Machine-learning estimates, not calculations

Ag(110) [Fm-3m] on top of YSb(100) [Fm-3m] by ML-r2SCAN+rVV10 => work per unit area to separate the interface into two free surfaces 1.27 J/m^2
P4/mmm CuAu(001) on Fm-3m Co2MnSn(100) by ML-r2SCAN+rVV10 => work per unit area to separate the interface into two free surfaces 4.25 J/m^2
YGe3(001) [Cmcm] on top of SrAu2O4(100) [I41/a] by ML-r2SCAN+rVV10 (remark: this method failed a lab check: work of separation) => work per unit area to separate the interface into two free surfaces 3.33 J/m^2
HoMg(100) [Pm-3m] on top of NdS2(100) [P21/c] by ML-r2SCAN+rVV10 (remark: this method failed a lab check: work of separation) => work per unit area to separate the interface into two free surfaces 2.03 J/m^2
NbPd3(001) [I4/mmm] on top of GaP(110) [F-43m] by ML-r2SCAN+rVV10 (remark: this method failed a lab check: work of separation) => work per unit area to separate the interface into two free surfaces 3 J/m^2
CdSe(10-10) [P63mc] on top of BaMg2Bi2(0001) [P-3m1] by ML-r2SCAN+rVV10 => work per unit area to separate the interface into two free surfaces 0.71 J/m^2
NiSi(001) [Pnma] on top of InSe(0001) [P-6m2] by ML-r2SCAN+rVV10 (remark: this method failed a lab check: work of separation) => work per unit area to separate the interface into two free surfaces 0.47 J/m^2
Fm-3m Cu(110) on I4/mcm Mo5Si3(110) by ML-r2SCAN+rVV10 => work per unit area to separate the interface into two free surfaces 4.08 J/m^2
P63/mmc Ta2AlC(0001) on P-3m1 CaMg2Sb2(0001) by ML-r2SCAN+rVV10 (remark: this method failed a lab check: work of separation) => work per unit area to separate the interface into two free surfaces 2.17 J/m^2
Pd3Te2(010) [Cmcm] on top of YbSi2(10-11) [P6/mmm] by ML-r2SCAN+rVV10 => work per unit area to separate the interface into two free surfaces 2.06 J/m^2
Pnma Pt2Ge3(100) on Pnma YF3(010) by ML-r2SCAN+rVV10 (remark: this method failed a lab check: work of separation) => work per unit area to separate the interface into two free surfaces 0.42 J/m^2
BaNiO3(11-20) [P63/mmc] on top of MgWO4(010) [P2/c] by ML-r2SCAN+rVV10 => work per unit area to separate the interface into two free surfaces 1.16 J/m^2
film of Ce(001) on HfO2(001) (baddeleyite structure) by ML-r2SCAN+rVV10 (remark: this method failed a lab check: a work of adhesion's change between two substrates) => reversible work per unit area to separate the interface into two free surfaces 2.09 J/m^2
LaRh(010) [Cmcm] on top of Mo3Te4(01-12) [R-3] by ML-r2SCAN+rVV10 => work per unit area to separate the interface into two free surfaces 1.17 J/m^2
P4/mmm FePt(101) on F-43m InSb(111)A by ML-r2SCAN+rVV10 (remark: this method failed a lab check: work of separation) => work per unit area to separate the interface into two free surfaces 2.04 J/m^2
LaGa2(0001) [P6/mmm] on top of KNdS2(0001) [R-3m] by ML-r2SCAN+rVV10 (remark: this method failed a lab check: work of separation) => work per unit area to separate the interface into two free surfaces 0.72 J/m^2
P4/mmm TiAl(101) on R-3m As(0001) by ML-r2SCAN+rVV10 => work per unit area to separate the interface into two free surfaces 1.51 J/m^2
AuSn(10-10) [P63/mmc] on top of TaAs(001) [I41md] by ML-r2SCAN+rVV10 => work per unit area to separate the interface into two free surfaces 2.76 J/m^2
I41/a BaWO4(001) on F-43m GaP(100) by ML-r2SCAN+rVV10 => work per unit area to separate the interface into two free surfaces 0.8 J/m^2
K2S(111) [Fm-3m] on top of NaNO3(0001) [R-3c] by ML-r2SCAN+rVV10 => work per unit area to separate the interface into two free surfaces 0.34 J/m^2
Os(10-10) [P63/mmc] on top of Tb2O2Te(101) [I4/mmm] by ML-r2SCAN+rVV10 (remark: this method failed a lab check: work of separation) => work per unit area to separate the interface into two free surfaces 1.8 J/m^2
P4/mmm TiAl(110) on Fm-3m Rh(100) by ML-r2SCAN+rVV10 => work per unit area to separate the interface into two free surfaces 5.27 J/m^2
LaAlO3(110) [Pm-3m] on top of Ba3MgNb2O9(01-11) [P-3m1] by ML-r2SCAN+rVV10 => work per unit area to separate the interface into two free surfaces 1.22 J/m^2
I4/mcm TiSb2(110) on Pnma Co2Si(001) by ML-r2SCAN+rVV10 => work per unit area to separate the interface into two free surfaces 2.69 J/m^2